Surrogate-model predictions

Crystal  Theory  Remark  Work of separation (WoS) [J m-2]
hexagonal NbSi$_2$(0001) on cubic ScAl$_3$(111)  surrogate r²SCAN+rVV10  -  3.25
I4mm Pb2ZrTiO6(110) [perovskite (100)] on Cmcm DyCl3(001)  surrogate r²SCAN+rVV10  -  0.29
antifluorite Rh$_2$P(100) on orthorhombic CaAg(001)  surrogate r²SCAN+rVV10  -  2.99
tetragonal Sr$_2$TiO$_4$(001) on tetragonal K$_2$PdCl$_4$(111)  surrogate r²SCAN+rVV10  -  0.31
tetragonal HfO$_2$(001) on tetragonal BaS$_3$(001)  surrogate r²SCAN+rVV10  -  0.6
hexagonal YB$_2$(10-11) on rhombohedral AlF$_3$(01-12)  surrogate r²SCAN+rVV10  this method failed a lab check: work of separation  0.99
hexagonal CdS(11-20) on top of Cs2PtCl6(110)  surrogate r²SCAN+rVV10  -  0.18
fcc Pt(110) on tetragonal RbAlF$_4$(001)  surrogate r²SCAN+rVV10  this method failed a lab check: work of separation  0.23
tetragonal YSi$_2$(001) on L12 Ni$_3$Si(100)  surrogate r²SCAN+rVV10  -  4.42
bcc Mo(111) on cubic C(111)  surrogate r²SCAN+rVV10  this method failed a lab check: work of separation  5.65
tetragonal Ta$_3$B$_2$(100) on monoclinic BiO$_2$(111)  surrogate r²SCAN+rVV10  this method failed a lab check: work of separation  6.03
I41/amd YSi2(101) on Immm Ti3B4(001)  surrogate r²SCAN+rVV10  -  3